Approximate values from a learned model for materials that may not exist

Task: estimate the ML-HSE result for N substituting for O (N_O) in trigonal ScAlTeO6 (space group #163) (remark: further charges may be stable).
Answer: trap level Et − Ev (-/0) 2.88 eV

Task: estimate the ML-HSE result for a Ni vacancy (Vac_Ni) in orthorhombic V2Ni3S8 (space group #55) (remark: further charges may be stable).
Answer: trap level Et − Ev (-/0) 0.53 eV

Task: estimate the ML-r²SCAN with HSE06 band edges result for N substituting for S (N_S) in zincblende MgS (remark: further charges may be stable).
Answer: trap level Et − Ev (-/0) 1.43 eV

Q: What does ML-DD-RSH-CAM give for a K vacancy (V_K) in rhombohedral KNdTe2 (space group #166) (remark: further charges may be stable; 4f levels left out)?
A: The trap level Et − Ev (-/0) is 0.07 eV.

Q: What does ML-HSE give for Fe substituting for Mg (Fe_Mg) in monoclinic Mg6Se5S (space group #12) (remark: further charges may be stable)?
A: The trap level Et − Ev (-/0) is 2.55 eV.

Task: estimate the ML-r²SCAN+rVV10 with HSE06 band edges result for Mg substituting for La (Mg_La) in orthorhombic La3SbS6 (space group #36) (remark: further charges may be stable).
Answer: trap level Et − Ev (-/0) 0.54 eV

Q: What does ML-r²SCAN with HSE06 band edges give for Sn substituting for Te (Sn_Te) in hexagonal ordered MnTe0.5Se0.5 (space group #187) (remark: further charges may be stable)?
A: The trap level Et − Ev (-/0) is 0.41 eV.

Q: What does ML-r²SCAN+rVV10 with HSE06 band edges give for Cu substituting for Cd (Cu_Cd) in cubic ordered Mg0.75Cd0.25Se (space group #215) (remark: further charges may be stable)?
A: The trap level Et − Ev (-/0) is 1.65 eV.

Q: What does ML-HSE give for Li substituting for Zn (Li_Zn) in tetragonal AgZn2InS4 (space group #121) (remark: further charges may be stable)?
A: The trap level Et − Ev (-/0) is 0.12 eV.

Q: What does ML-DD-RSH-CAM give for As substituting for Te (As_Te) in rhombohedral InTe (space group #160) (remark: further charges may be stable)?
A: The trap level Et − Ev (-/0) is 0.00 eV.

Task: estimate the ML-r²SCAN with HSE06 band edges result for interstitial H in Na3Sn2ClF6 (space group R-3c) (remark: further charges may be stable).
Answer: trap level Et − Ev (-/0) 2.69 eV

Task: estimate the ML-HSE result for O substituting for F (O_F) in monoclinic Ba2Mg3F10 (space group #12) (remark: further charges may be stable).
Answer: trap level Et − Ev (-/0) 4.40 eV